# A fitted model's guesses for materials that may not exist (not simulated directly)

Q: What does ML-r²SCAN give for YHMgSe₃ in P2₁/m, no. 11 (T/K = 300)?
A: The four phonon percent of heat carrying phonons scattering is 12.5.

Q: What does ML-r²SCAN give for La₁₀Cr₄N₃ in I4/mmm, no. 139?
A: The least unscreened plasma energy over polarisations is 1.19 eV.

Q: What does ML-r2SCAN+rVV10 give for InGaTe in Cmcm, no. 63?
A: The wavelength (dip in reflectance) is 522 nm.

Task: estimate the ML-r²SCAN result for CoIr₂Ag in R3̄m, no. 166.
Answer: interband ε2 (1 eV) 62